README: all listed values are machine-learned estimates of what the stated method would give and should not be cited as calculations or measurements. Some random noise has been added.

The E<sub>bind</sub> for neutral pair from neutral constituents (positive = bound) for Ga on W's site next to interstitial Li in 2H-WS2 (P63/mmc), according to ML-HSE06, is about 1.7 eV.
ML-HSE06 puts the neutral binding energy (referenced to the two isolated neutral defects, positive if pairing is favoured) for a pair of adjacent defects in single-layer MoS2 comprising the Mo adatom and the Na adatom at 1.27 eV.
In the ML-HSE06 description of one Li atom adsorbed on the sheet with one Mo atom in place of a host W atom as its nearest neighbour in single-layer WS2, the association energy (energy released on pairing, with all species neutral) is about 1.93 eV.
We consider the complex formed by Si-site Co and Ru at an interstitial site (Co$_{Si}$–Ru$_{i}$) in sinoite (Si$_{2}$N$_{2}$O), for which the ML-HSE06 complex binding energy for neutral defects (energy released on pairing) is 5.9 eV.
Based on ML-HSE06, the E<sub>b</sub> (neutral defects, > 0 is attractive) for Al on W's site next to interstitial Au in 2H-WSe2 (P63/mmc) is estimated at 0.86 eV.
Within the ML-HSE06 approximation, the binding energy (positive if they attract) (between neutral defects) for Sr on Sn's site next to interstitial Sc in alpha-SnO (P4/nmm) takes the value 0.8 eV.
Turning to a defect pair of a molybdenum-for-boron substitution and an antimony-for-boron substitution in zincblende BN, the ML-HSE06 E_bind for neutral defects (positive if bound) amounts to about 0.1 eV.
The ML-HSE06 result for the binding energy (energy released on pairing) for neutral pair from neutral constituents of a defect pair of selenium at the oxygen position and the scandium interstitial (Se_O–Sc_i) in B1 magnesium oxide is 1.41 eV.
Property: E_bind (neutral pair from neutral constituents, energy released on pairing); system: a complex of an interstitial vanadium atom and hydrogen on the oxygen site in zircon-type ZrSiO₄; ML-HSE06 value: 1.46 eV.
